Values estimated by a neural network for real and hypothetical materials

Si0.96875Ge0.03125/Si0.8125Ge0.1875 on Si0.75Ge0.25(001)
functional: ML-HSE06 + spin-orbit coupling
remark: this method failed a lab check
ΔE_v (Si₀.₉₆₈₇₅Ge₀.₀₃₁₂₅ relative to Si₀.₈₁₂₅Ge₀.₁₈₇₅): -0.08 eV

AlP–Ga₀.₈₁₂₅Al₀.₁₈₇₅As heterointerface on InAs(001)
functional: ML-HSE06 + spin-orbit coupling
remark: this method failed a lab check
ΔE_v (AlP relative to Al₀.₁₈₇₅Ga₀.₈₁₂₅As): -0.61 eV

AlP–In₀.₃₇₅Al₀.₆₂₅As₀.₁₂₅P₀.₈₇₅ heterointerface on In₀.₆₈₇₅Al₀.₃₁₂₅P(001)
functional: ML-HSE06 + spin-orbit coupling
remark: this method failed a lab check
ΔE_v (AlP relative to In₀.₃₇₅Al₀.₆₂₅As₀.₁₂₅P₀.₈₇₅): -0.11 eV

In₀.₈₇₅Ga₀.₁₂₅As₀.₄₃₇₅P₀.₅₆₂₅–In₀.₅₆₂₅Al₀.₄₃₇₅As₀.₇₅P₀.₂₅ heterointerface on In₀.₁₈₇₅Al₀.₈₁₂₅As(001)
functional: ML-HSE06 + spin-orbit coupling
remark: this method failed a lab check
ΔE_v (In₀.₈₇₅Ga₀.₁₂₅As₀.₄₃₇₅P₀.₅₆₂₅ relative to In₀.₅₆₂₅Al₀.₄₃₇₅As₀.₇₅P₀.₂₅): 0.15 eV